Surrogate-model predictions

{"compound": "ZrB2(10-11) (P6/mmm)/ZrO2(100) (P4_2/nmc) stack", "method": "ML-predicted r2SCAN+rVV10", "remark": "this method failed a lab check: work of separation", "ideal work of separation [J m-2]": 1.79}
{"compound": "Ti2AlC(0001) (P6_3/mmc)/Ba4As2O(001) (I4/mmm) stack", "method": "ML-predicted r2SCAN+rVV10", "remark": "this method failed a lab check: work of separation", "ideal work of separation [J m-2]": 1.56}
{"compound": "Pm-3m Ti3AlN(110) on Cmc21 ZrGeTe4(010)", "method": "ML-predicted r2SCAN+rVV10", "remark": "this method failed a lab check: work of separation", "ideal work of separation [J m-2]": 2.42}
{"compound": "P63/mmc Ti(0001) on P63mc PbI2(0001) [4H polytype]", "method": "ML-predicted r2SCAN+rVV10", "remark": "this method failed a lab check: work of separation", "ideal work of separation [J m-2]": 1.51}
{"compound": "PbSb2O6(10-12) (P-31m)/Ta3N5(110) (Cmcm) stack", "method": "ML-predicted r2SCAN+rVV10", "ideal work of separation [J m-2]": 1.47}
{"compound": "PtSn2(110) (Fm-3m)/Rh(111) (Fm-3m) stack", "method": "ML-predicted r2SCAN+rVV10", "ideal work of separation [J m-2]": 3.06}
{"compound": "Co2Si(001) (Pnma)/VTc(111) (Pm-3m) stack", "method": "ML-predicted r2SCAN+rVV10", "ideal work of separation [J m-2]": 5.21}
{"compound": "R-3c Al2O3(0001) on R-3m GaGeTe(0001)", "method": "ML-predicted r2SCAN+rVV10", "ideal work of separation [J m-2]": 0.39}
{"compound": "Pt2Ge(11-21) (P-62m)/Sc2C(0001) (P-3m1) stack", "method": "ML-predicted r2SCAN+rVV10", "ideal work of separation [J m-2]": 4.08}
{"compound": "Ca4P2O(001) (I4/mmm)/Cu2ZnSiS4(110) (Pmn2_1) stack", "method": "ML-predicted r2SCAN+rVV10", "ideal work of separation [J m-2]": 0.79}
{"compound": "Fe(110) on Re-ended ReB2(0001) (rhenium diboride structure)", "method": "ML-predicted r2SCAN+rVV10", "remark": "this method has passed no lab check, and failed one on pairs that react", "ideal work of separation [J m-2]": 5.41}
{"compound": "CdS(10-10) (P6_3mc)/RbDyS2(0001) (R-3m) stack", "method": "ML-predicted r2SCAN+rVV10", "ideal work of separation [J m-2]": 0.33}
{"compound": "NbGa3(101) (I4/mmm)/Sr(10-10) (P6_3/mmc) stack", "method": "ML-predicted r2SCAN+rVV10", "ideal work of separation [J m-2]": 2.04}
{"compound": "Co2Si(001) (Pnma)/NbN(10-10) (P-6m2) stack", "method": "ML-predicted r2SCAN+rVV10", "ideal work of separation [J m-2]": 2.24}
{"compound": "Pm-3m Fe4N(100) on Fd-3m HfMo2(100)", "method": "ML-predicted r2SCAN+rVV10", "ideal work of separation [J m-2]": 4.94}
{"compound": "CoAl(111) (Pm-3m)/ScTe(10-10) (P6_3/mmc) stack", "method": "ML-predicted r2SCAN+rVV10", "ideal work of separation [J m-2]": 2.31}
{"compound": "Cu3Sn(100) (Pmmn)/ZrB2(11-20) (P6/mmm) stack", "method": "ML-predicted r2SCAN+rVV10", "ideal work of separation [J m-2]": 3.04}
{"compound": "Al3Sc(111)–KMgF3(110) (cubic perovskite type) interface", "method": "ML-predicted r2SCAN+rVV10", "remark": "this method failed a lab check: a work of adhesion's change between two substrates", "ideal work of separation [J m-2]": 0.54}
{"compound": "Pt3Sn(111) on Ta-ended TaB2(0001) (aluminium diboride structure)", "method": "ML-predicted r2SCAN+rVV10", "remark": "this method has passed no lab check, and failed one on pairs that react", "ideal work of separation [J m-2]": 4.72}
{"compound": "ZrGe(010) (Pnma)/ScSb(100) (Fm-3m) stack", "method": "ML-predicted r2SCAN+rVV10", "ideal work of separation [J m-2]": 1.46}
{"compound": "Fm-3m Al(111) on R-3c LaAlO3(0001)", "method": "ML-predicted r2SCAN+rVV10", "remark": "this method failed a lab check: work of separation", "ideal work of separation [J m-2]": 1.34}
{"compound": "Ta(110) (Im-3m)/Hf5Si3(0001) (P6_3/mcm) stack", "method": "ML-predicted r2SCAN+rVV10", "ideal work of separation [J m-2]": 4.19}
{"compound": "Ti(0001)–Mo-terminated Mo2B(001) (CuAl2 type) interface", "method": "ML-predicted r2SCAN+rVV10", "remark": "this method has passed no lab check, and failed one on pairs that react", "ideal work of separation [J m-2]": 5.19}
{"compound": "CrO2(100) (P4_2/mnm)/TeO3(11-20) (R-3c) stack", "method": "ML-predicted r2SCAN+rVV10", "remark": "this method failed a lab check: work of separation", "ideal work of separation [J m-2]": 2.93}